Rough figures, taken from calculations and perturbed at random

We ran approximate HSE06 on a complex of interstitial F and a F_i interstitial in 4H-SiC (P63mc) and found that its E_C − ε(0/-2) is 1.14 eV.